BaPt₂Zn₂ (No. 123); ML-DFT-r2SCAN; cohesive energy per atom 3.91 eV per atom
CaMgVN₃ (No. 63); ML-DFT-r2SCAN; cohesive energy per atom 5.01 eV per atom
KCa₄Sb₃O₁₂ (No. 146); ML-DFT-r2SCAN; cohesive energy per atom 4.96 eV per atom
Ti₃Rh₄Pd (No. 166); ML-DFT-r2SCAN; cohesive energy per atom 5.73 eV per atom
Mg6LiMn5 (Immm); ML-DFT-r2SCAN; cohesive energy per atom 2.31 eV per atom
Sr₁₆SbAsN₁₄ (No. 216); ML-r²SCAN+rVV10; cohesive energy per atom 4.01 eV per atom
CaGe2O5 (C2/c); ML-DFT-r2SCAN; cohesive energy per atom 5.26 eV per atom
BaSr₂Mn₄Mg₂As₄ (No. 194); ML-DFT-r2SCAN; cohesive energy per atom 3.39 eV per atom
Se₁₈H₁₇IO₃ (No. 4); ML-r²SCAN+rVV10; cohesive energy per atom 2.88 eV per atom
Mg₃AgAu₅ (No. 193); ML-DFT-r2SCAN; cohesive energy per atom 3.21 eV per atom
Ho₂NiPt₂CuZn₂ (No. 115); ML-DFT-r2SCAN; cohesive energy per atom 4.64 eV per atom
Li3V4SiNi4Pd (Cm); ML-DFT-r2SCAN; cohesive energy per atom 4.14 eV per atom
Ba3Sr2Pa2Bi6P4O29 (R-3m); ML-DFT-r2SCAN; cohesive energy per atom 5.44 eV per atom
Ta₅Re₃ (No. 123); ML-r²SCAN+rVV10; cohesive energy per atom 7.95 eV per atom
Sc2MgGeP4 (R-3m); ML-r²SCAN+rVV10; cohesive energy per atom 4.47 eV per atom
Hf₃Ir₃In₂ (No. 193); ML-DFT-r2SCAN; cohesive energy per atom 6.36 eV per atom
Ba(H₂SeO₄)(HSeO₄)₂ (No. 2); ML-r²SCAN+rVV10; cohesive energy per atom 3.83 eV per atom
NiBGe₃ (No. 12); ML-r²SCAN+rVV10; cohesive energy per atom 4.65 eV per atom
Tl₂Zr(PO₄)₂ (No. 147); ML-DFT-r2SCAN; cohesive energy per atom 5.52 eV per atom
BeInAlSiP₄ (No. 7); ML-DFT-r2SCAN; cohesive energy per atom 3.96 eV per atom
Sc₂CuZn (No. 99); ML-DFT-r2SCAN; cohesive energy per atom 3.60 eV per atom
SbAsTeSe₂ (No. 160); ML-r²SCAN+rVV10; cohesive energy per atom 2.88 eV per atom
Zn₈Ta₂Os (No. 12); ML-DFT-r2SCAN; cohesive energy per atom 3.29 eV per atom
Ca₈Si₂Se (No. 12); ML-DFT-r2SCAN; cohesive energy per atom 3.19 eV per atom
HfCr₂Al₅ (No. 139); ML-DFT-r2SCAN; cohesive energy per atom 4.18 eV per atom
ThHfN₂Te (No. 119); ML-DFT-r2SCAN; cohesive energy per atom 6.72 eV per atom
ThIn₂Sn₃Pt₅ (No. 55); ML-DFT-r2SCAN; cohesive energy per atom 5.18 eV per atom
Pd5Te2 (C2/c); ML-DFT-r2SCAN; cohesive energy per atom 3.84 eV per atom
K₂NaScBi₂ (No. 72); ML-r²SCAN+rVV10; cohesive energy per atom 2.72 eV per atom
Nb₃₂P₃ (No. 10); ML-DFT-r2SCAN; cohesive energy per atom 6.38 eV per atom
La2Pd6Al (R-3m); ML-DFT-r2SCAN; cohesive energy per atom 4.92 eV per atom
Cu₁₁N (No. 123); ML-DFT-r2SCAN; cohesive energy per atom 3.90 eV per atom